# Values estimated by a neural network for materials that may not exist (not first-principles results)

Crystal; Symmetry; Functional; Estimated bandgap [eV]
La5Al2Ge; I4/mcm; ML-DFT (r2SCAN); 0.00